Surrogate-model predictions

compound  symmetry  case  method  charge-conserving binding energy for Cd_Ga(-1) + Li_In(0) + h⁺ → Cd_Ga–Li_In(0) [eV]
CuAu-I ordered InGaAs2  P-4m2  Cd_Ga-Li_In complex, an ordered alloy  ML-estimated HSE06  0.36